Surrogate-model predictions

Ta2B(001) [I4/mcm] on Ba2ZrO4(001) [I4/mmm]
functional: ML-r2SCAN+rVV10
remark: this method failed a lab check: work of separation
work of interfacial separation: 1.19 J/m^2

Cmcm HfGe2(010) on Pnma BiCuS2(100)
functional: ML-r2SCAN+rVV10
remark: this method failed a lab check: work of separation
work of interfacial separation: 1.88 J/m^2

GdNbO4(010) [C2/c] on TmOI(001) [P4/nmm]
functional: ML-r2SCAN+rVV10
work of interfacial separation: 0.24 J/m^2

Lu(10-11) [P63/mmc] on Hf2Ge(101) [I4/mcm]
functional: ML-r2SCAN+rVV10
work of interfacial separation: 2.97 J/m^2

HfW2(111) [Fd-3m] on SrTiO3(100) [Pm-3m]
functional: ML-r2SCAN+rVV10
remark: this method failed a lab check: work of separation
work of interfacial separation: 2.78 J/m^2

Te(10-10) [P3121] on ScAl3C3(0001) [P63/mmc]
functional: ML-r2SCAN+rVV10
work of interfacial separation: 1.75 J/m^2

La2Sn2O7(100) [Fd-3m] on CaZnF4(001) [I41/a]
functional: ML-r2SCAN+rVV10
work of interfacial separation: 0.98 J/m^2

ZrTe2(0001) [P-3m1] on RhSi(100) [P213]
functional: ML-r2SCAN+rVV10
work of interfacial separation: 0.87 J/m^2

R-3m HgIn(10-14) on Fm-3m Mg2Si(110)
functional: ML-r2SCAN+rVV10
remark: this method failed a lab check: work of separation
work of interfacial separation: 1.23 J/m^2

NiMnSb(111) [F-43m] on MoS2(0001) [R3m]
functional: ML-r2SCAN+rVV10
remark: this method failed a lab check: work of separation
work of interfacial separation: 1.12 J/m^2

Cu3Au(111) on a MoN-terminated MoN(11−20) substrate
functional: ML-r2SCAN+rVV10
remark: this method has passed no lab check, and failed one on pairs that react
work of separation (WoS): 2.76 J/m^2

SrGa4O7(001) [C2/c] on Na2S(110) [Fm-3m]
functional: ML-r2SCAN+rVV10
work of interfacial separation: 1.5 J/m^2

Ca4Bi2O(001) [I4/mmm] on Ba3SiO5(001) [I4/mcm]
functional: ML-r2SCAN+rVV10
work of interfacial separation: 0.72 J/m^2

MgPSe3(0001) [R-3] on PtF4(110) [Fdd2]
functional: ML-r2SCAN+rVV10
work of interfacial separation: 0.31 J/m^2

I-42d SiO2(101) on Fm-3m Na2Te(111)
functional: ML-r2SCAN+rVV10
work of interfacial separation: 1.37 J/m^2

Ta(110) on a corundum-structured In2O3(11−20) substrate
functional: ML-r2SCAN+rVV10
remark: this method failed a lab check: a work of adhesion's change between two substrates
work of separation (WoS): 3.81 J/m^2

Pm-3m ZrIr3(111) on R-3 La4Ti3O12(0001)
functional: ML-r2SCAN+rVV10
remark: this method failed a lab check: work of separation
work of interfacial separation: 1.74 J/m^2

Cr(110) on a Mo-terminated Mo2B(001) substrate
functional: ML-r2SCAN+rVV10
remark: this method has passed no lab check, and failed one on pairs that react
work of separation (WoS): 4.99 J/m^2

PrH2(111) [Fm-3m] on RuO2(110) [P42/mnm]
functional: ML-r2SCAN+rVV10
work of interfacial separation: 3.61 J/m^2

IrGe4(0001) [P3121] on Ir(111) [Fm-3m]
functional: ML-r2SCAN+rVV10
work of interfacial separation: 3.59 J/m^2

Os(0001) on a V-terminated V3Si(001) substrate
functional: ML-r2SCAN+rVV10
remark: this method has passed no lab check, and failed one on pairs that react
work of separation (WoS): 5.12 J/m^2

MoP2(111) [Cmc21] on V2AlC(0001) [P63/mmc]
functional: ML-r2SCAN+rVV10
work of interfacial separation: 4.54 J/m^2

ZrO2(100) [P42/nmc] on ZnS(110) [F-43m]
functional: ML-r2SCAN+rVV10
work of interfacial separation: 0.66 J/m^2

Ir2P(100) [Fm-3m] on NiB(111) [Cmcm]
functional: ML-r2SCAN+rVV10
work of interfacial separation: 5.42 J/m^2

Zn(0001) on a Si-terminated W5Si3(110) substrate
functional: ML-r2SCAN+rVV10
remark: this method has passed no lab check, and failed one on pairs that react
work of separation (WoS): 1.78 J/m^2

AlP(110) [F-43m] on KMgH3(110) [Pm-3m]
functional: ML-r2SCAN+rVV10
work of interfacial separation: 1.36 J/m^2

Pt(001) on a ZnO(11−20) substrate
functional: ML-r2SCAN+rVV10
remark: this method failed a lab check: a work of adhesion's change between two substrates
work of separation (WoS): 1.65 J/m^2

Ti2C(100) [Fd-3m] on TaC(100) [Fm-3m]
functional: ML-r2SCAN+rVV10
work of interfacial separation: 4.6 J/m^2

I-42d SiO2(110) on I41/a BaMoO4(101)
functional: ML-r2SCAN+rVV10
work of interfacial separation: 1.48 J/m^2

PdGe(111) [Pnma] on MgCu2(110) [Fd-3m]
functional: ML-r2SCAN+rVV10
work of interfacial separation: 2.69 J/m^2

Al(100) [Fm-3m] on YPt2(111) [Fd-3m]
functional: ML-r2SCAN+rVV10
work of interfacial separation: 3.58 J/m^2

Nb3B2(100) [P4/mbm] on LiTl(100) [Pm-3m]
functional: ML-r2SCAN+rVV10
work of interfacial separation: 2.1 J/m^2